formula; space group; system; theory; remark; result
Pt4Cu3Al; I4/mmm, no. 139; -; ML-r2SCAN; -; estimated band gap 0.00 eV
Pd(100) [Fm-3m]/LaP(100) [Fm-3m] Schottky contact; -; -; ML-r2SCAN+rVV10 with HSE06 band edges; this method failed a lab check; electron barrier -0.28 eV
Th2PdSi3; Fmmm; -; ML-r2SCAN; -; estimated band gap 0.00 eV
a-SiO2/a-HfO2 interface with Lu–Ta oxide interlayer (cation ratio 75:25); -; -; ML-r2SCAN; "a learned potential made the glass; this method failed a lab check; the HfO2 is largely crystalline"; threshold shift -0.140 V
Zn4Pt5; I4/mmm, no. 139; -; ML-PBEsol; -; phonon-limited resistivity at 300 K 7.8 μΩ cm
Ba2ZnMoO6; Fm-3m; H on O's site, in the growth that favours it most; ML-r2SCAN with HSE06 band edges; further charges may be stable; formation energy with Fermi level in mid gap -0.16 eV
InP–In0.5Al0.5As0.375P0.625 heterointerface, (001) orientation, at the in-plane lattice constant of InP; -; -; ML-HSE06 + spin-orbit coupling; this method failed a lab check; electron barrier from the first layer into the second 0.45 eV
CaPd3N; Pm-3m; (211) surface; ML-PBEsol; -; work function 3.88 eV
Ba2HfO4; I4/mmm; (101) surface, from the bulk band edges; ML-r2SCAN+rVV10; -; ionization energy 4.18 eV
Zr2Te3Mo2P4Ru2 (001) surface; Pmmn, no. 59; -; ML-r2SCAN; -; adsorption energy of CO by r2SCAN -0.40 eV
C20H11ClN2O3 (010) surface; P-1, no. 2; -; ML-r2SCAN+rVV10; -; surface energy 0.12 J/m2
LiCuGaAlS4; I-4, no. 82; -; ML-r2SCAN; -; energy of formation -1.09 eV/atom
amorphous Al36Zr29Si25B10 oxynitride with 46% N; -; -; ML-r2SCAN+rVV10; a learned potential made the glass; Young's modulus 150 GPa
Cr2Se; P4/nmm, no. 129; -; ML-r2SCAN+D4; -; bulk modulus 39.5 GPa
LuFeO2; Pnma, no. 62; -; ML-r2SCAN; -; energy of formation -2.56 eV/atom
MnZn7; Fm-3m, no. 225; zinc vacancy migration, path: the easiest; ML-r2SCAN on a learned potential's paths; -; migration barrier 0.34 eV
LiLa3SiS7; P63, no. 173; nickel at an interstitial site (Ni_i); an ML model of the study of a defect (r2SCAN, against HSE06's band edges); further charges may be stable; defect's formation energy in mid-gap, under the growth that favours it 1.22 eV
VFeB; Cmcm, no. 63; -; ML-r2SCAN, quasi-harmonic to first order; -; mean linear thermal expansion at 300 K by r2SCAN 6.6 10⁻⁶/K
TlPO2; P2/m, no. 10; absolute temperature 300 K; ML-r2SCAN; -; isotopically pure lattice thermal conductivity 0.82 W/(m K)
ErMgZn2CuAu3; C2/c, no. 15; -; ML-r2SCAN; -; plasma frequency 5.31 eV
PbSnO3–CaSnO3 heterointerface, (001) orientation, at the in-plane lattice constant of LaAl0.75Ga0.25O3; -; -; an ML model of a dielectric-dependent hybrid + spin-orbit coupling; this method failed a lab check; electron barrier from the first layer into the second 0.80 eV
CsBa3LiNb2O9; I4/mcm; -; ML-r2SCAN; -; shear modulus 38.4 GPa
crystalline Mo3WN4 deposited on SiO2; -; -; ML-r2SCAN; "a learned potential made the glass; this method failed a lab check"; effective work function 4.17 eV
Ba8Sr4Pd3PtRh2 (001) surface; Amm2, no. 38; -; ML-r2SCAN; -; work function 2.27 eV